Values estimated by a neural network (not calculations).

Compound & Symmetry & Functional & Phonon free energy at 1000 K [meV atom⁻¹] \\
\hline
K2ZnSiSe4 & Fddd, No. 70 & ML-r²SCAN+rVV10 & -455 \\
AgP2 & P21/c, No. 14 & ML-r2SCAN & -352 \\
Ba5Os3O15Br & Ima2, No. 46 & ML-r2SCAN & -303 \\
Sr3Gd4O9 & R3 & ML-r2SCAN & -313 \\
TlGeCl3 & R3m, No. 160 & ML-r²SCAN+rVV10 & -558 \\
BiTeO4In & C2/m & ML-r2SCAN & -306 \\
polydymite (Ni3S4) & - & ML-r2SCAN & -278 \\
SrCaAsF & P4/nmm, No. 129 & ML-r2SCAN & -400 \\
Rb2PtCl6 & I4/mmm, No. 139 & ML-r²SCAN+rVV10 & -445 \\
Fe2TeO4 & Fd-3m, No. 227 & ML-r²SCAN+U & -257 \\
low-temperature LaIr2Si2 & - & ML-r2SCAN & -349 \\
Ca2BeN2 & P21/c, No. 14 & ML-r2SCAN & -192 \\